Machine-learning estimates, not calculations

Formula; Method; Work of separation W_sep [J m⁻²]
CaTi₂O₄(001) (Cmcm) with a FeRh(100) (Pm-3m) overlayer; estimated r2SCAN+rVV10; 2.6